# Estimates from a network trained on simulations for materials that may not exist (not simulated directly)

We ran ML-r²SCAN on ZnSiTeO6 (P312) and found that its highest phonon frequency ω_max is 832 1/cm.
When LiSrAs (Pnma, no. 62) is calculated with ML-r²SCAN, the highest phonon frequency ω_max is 375 1/cm.
We ran ML-r²SCAN on NbMg2InO6 (R3, no. 146) and found that its highest phonon frequency ω_max is 784 1/cm.
We ran ML-r2SCAN+rVV10 on Rb5KTe3 (C2/c, no. 15) and found that its highest phonon frequency ω_max is 132 1/cm.